Neural-network predictions for real and hypothetical materials (not simulated directly):

With an ML model of a dielectric-dependent hybrid with spin–orbit coupling, we obtain for a β-(Al₀.₃₇₅Ga₀.₆₂₅)₂O₃/β-AlGaO₃ heterostructure on β-Al₀.₅In₀.₂₅Ga₁.₂₅O₃(2̄01) (remark: this method failed a lab check) an electron barrier from the first layer into the second of 0.3 eV. With ML-r²SCAN, we obtain for In in Ni at 800 K a free energy of segregation to grain boundaries of -0.7 eV.